Learned estimates of DFT results for materials that may not exist (not first-principles results):

When Te0.58Sb0.36Ge0.06 glass is calculated with ML-r²SCAN with HSE06's shift (remark: a learned potential made the glass; this method failed a lab check), the predicted optical gap E_opt from Tauc extrapolation is 0.7 eV.

When hafnium bismuth yttrium oxynitride glass (Hf0.69Bi0.16Y0.15O1.532N0.209) is calculated with ML-r²SCAN with HSE06's shift (remark: a learned potential made the glass; this method failed a lab check), the predicted optical gap E_opt from Tauc extrapolation is 3.6 eV.

We ran ML-r²SCAN with HSE06's shift on amorphous Al37Si31Hf19Ti13 oxide (remark: a learned potential made the glass; this method failed a lab check) and found that its predicted optical gap E_opt from Tauc extrapolation is 4.5 eV.

When Ba0.72Y0.28O1.14 glass is calculated with ML-r²SCAN with HSE06's shift (remark: a learned potential made the glass; this method failed a lab check), the predicted optical gap E_opt from Tauc extrapolation is 3.9 eV.